A machine-learned model estimated all of the following values to approximate the stated functional; they are not calculations or measurements. Some random noise has been added.

For interstitial Ti attached to a vacancy decorated with two C on adjacent substitutional sites in Si (Fd-3m) (remark: all defects neutral), the incremental interstitial binding energy expected from surrogate HSE06 is about 4.3 eV.
With exchange and correlation described by surrogate HSE06, the defect-pair binding energy (all species neutral, positive for attraction) for C at an interstitial site and substitutional Zr on the Si site side by side in Si (Fd-3m) is about 2.0 eV.
In this work, the pairing energy (isolated neutral defects minus neutral pair, positive if bound) for Be at a site normally held by Ge adjacent to the Sc_i defect in SiGe at the surrogate HSE06 level is 2.3 eV.
With the surrogate HSE06 functional, the incremental interstitial binding energy for the complex formed when interstitial Ti joins a monovacancy with three Sb substituted in its first shell in germanium (remark: all defects neutral) works out to about 1.57 eV.
Question: For the 1NN complex of the N interstitial with Sr on a host lattice site in germanium, what is the binding energy (separated minus paired, all defects neutral) in surrogate HSE06? Answer: 1.7 eV.
Going by surrogate HSE06, the overall binding energy for a vacant site bordered by one C and three Si in substitutional positions in Ge (remark: all defects neutral) should be about 0.0 eV.
The pair stabilization energy (energy saved by combining two neutral defects into a neutral complex) for Ge (Fd-3m) containing substitutional Mo and one N atom in an interstitial position as nearest neighbours, according to surrogate HSE06, is 2.8 eV.
The entry for a vacancy whose nearest neighbours include three In and one Zn in germanium records the surrogate HSE06 total complex binding energy (summed formation energies of the neutral constituents minus that of the neutral cluster) as about 4.12 eV.
Turning to the nearest-neighbour pair of one Hf atom in an interstitial position and Fe at a site normally held by Ge in SiGe, ordered as zinc blende (the real alloy is random), the surrogate HSE06 binding energy (neutral pair relative to its separate neutral parts, positive if bound) amounts to about 2.6 eV.
Next is Sr substituting for Ge and H occupying one Ge site side by side in SiGe (F-43m) (remark: all defects neutral), where surrogate HSE06 puts the binding energy at 2.59 eV.
